Estimates, from a fitted model

Table. ML-estimated forbidden gap [electron volts].
Ga1.06Cu0.94Se2.85, 1.3
Cu0.048K0.272Bi2Se3, 0.59
Al2Ni3O6, 4.0
BaPr2Tl3O9, 2.2
I-43d Sr3Ag2Sn2O8, 3.0
Cr2Se2.7S0.3, 0.77
K3Nb2AsS11, 2.1
F-43m YGaAs2, 0.9
In0.58Ga0.42NO0.052, 1.8
R3m CaZn0.952S0.952N0.97Br0.03, 2.3
Cs0.5Rb1.5KTmCl6, 6.6
SmIn0.97Sc0.03O3, 4.2
AlAsS3, 2.5
Ho7GaS2O10, 4.1
NiAsS3, 1.3
TiS1.2Se0.8, 0.42
HoNi0.8924Pt0.0276Sb, 0.13
P63/mmc PrMg3P3, 1.1
Zn0.3Mn0.7Ga2Se4, 2.5
W0.2Te0.8O2, 3.4
CdIn4Sb4Se, 0.33
Fd-3m Ga2NiS3.43Se0.57, 1.2
La2Na0.15Li0.85OsO6, 1.4
Sr7CaTe3Se5, 3.4
Rb2S2Pd, 1.8
InAg1.75Sb5.75Se5.5Te5.5, 0.54
Ni0.6Na0.4OsO3, 0.36
I-4 Cu2.02Zn0.91Sn1.04S2.01Se1.99, 1.2
Na4Ce9Zn3Ga3S23, 2.6
ScCo(FeO3)2, 1.6
BaCa2Sb2, 1.7
YC2Br3Cl8, 4.5